Estimates, from a fitted model

Each compound, then its ML-estimated maximum zone-centre phonon frequency [meV]
Ta<sub>6</sub>Ca<sub>2</sub>Ba<sub>6</sub>O<sub>23</sub>, 109
MoNbNaO<sub>5</sub>, 107
SiC<sub>0.99</sub>N<sub>0.01</sub>, 110
Cd2NiTeS6 (Fm-3m), 50.0
Xe<sub>0.25</sub>Ge<sub>0.75</sub> (Fm-3m), 28.2
CaTiZnO4, 95.5
TmMgH5, 201
Gd<sub>0.75</sub>Ru<sub>0.25</sub>B<sub>4</sub>, 137